# Values estimated by a neural network for known or invented materials (not simulated directly)

ML-HSE06 + SOC predicts that an Al0.3125Ga0.6875As0.4375P0.5625/In0.0625Ga0.9375As0.8125P0.1875 heterostructure grown on In0.1875Ga0.8125P(001) (remark: this method failed a lab check) has a VBM of Al0.3125Ga0.6875As0.4375P0.5625 relative to In0.0625Ga0.9375As0.8125P0.1875 of -0.48 eV.